Learned estimates of DFT results (not simulated directly):

monolayer PtSe2/CuZn (110) by ML-r2SCAN+rVV10 with HSE06 band edges (remark: this method failed a lab check) -> barrier height ΦBn 0.9 eV
monolayer Bi2Te3/ZrC (100) by ML-r2SCAN+rVV10 with HSE06 band edges (remark: this method failed a lab check) -> barrier height ΦBn -0.8 eV
monolayer PdSe2 on Pb(100) by ML-r2SCAN+rVV10 with HSE06 band edges (remark: this method failed a lab check) -> barrier height ΦBn 0.7 eV
monolayer Bi2Se3/Au (100) by ML-r2SCAN+rVV10 with HSE06 band edges (remark: this method failed a lab check) -> barrier height ΦBn -0.7 eV